Wherever a method is named below, the value is a machine-learned estimate of what it would give, not a calculation or measurement. Some random noise has been added.

Within ML-predicted HSE06 hybrid DFT, the binding energy (positive if they attract) (between neutral defects) for interstitial Ti next to interstitial W in zinc-blende InP (F-43m) comes to 1.7 eV.
For a film of Cr(110) on tetragonal zirconia-type HfO2(101) with 1.4e15 atoms/cm² of hydrogen at the interface (remark: not checked against measurements), the ML-predicted r2SCAN meta-GGA work of separation (relaxed, with the impurity staying on whichever surface gives the lower energy) is about 0.35 J/m^2.
Next is the Ho0.7Si0.3O1.41N0.16/Ge(100) interface with an extra copper atom between lattice sites (remark: an idealized interface; a learned potential made the glass), where ML-predicted r2SCAN meta-GGA puts the segregation energy (negative when the best interface site is more stable than a site inside the semiconductor) at -1.52 eV.
For the binding energy (positive if they attract) (between neutral defects) for a complex of As-site Br and a vacant As site in B3 AlAs, the ML-predicted HSE06 hybrid DFT value is 1.6 eV.
The ML-predicted HSE06 hybrid DFT functional places the binding energy (positive if they attract) (between neutral defects) for the Ni–Bi complex (Ni_i–Bi_Si) in zinc blende Si0.5Ge0.5 (F-43m, an ordered alloy) at 0.26 eV.
ML-predicted r2SCAN meta-GGA puts the interfacial segregation energy for the Ga_Si substitutional defect at an interface site in the Mo3Ge/Si(110) stack (remark: an idealized interface) at -0.9 eV.
